# Learned estimates of DFT results for known or invented materials (not simulated directly)

Formula & Functional & Remark & Ideal work of separation (W$_{sep}$) [J m⁻²] \\
\hline
MoSi$_{2}$(001) on a monoclinic HfZrO$_{4}$(001) [ferroelectric hafnia (100)] substrate & ML-r2SCAN+rVV10 & this method failed a lab check & 1.87 \\
Pb$_{2}$O$_{3}$(10$\bar{1}$) on a Ba$_{2}$ZnSb$_{2}$(010) substrate & ML-r2SCAN+rVV10 & this method failed a lab check & 1.43 \\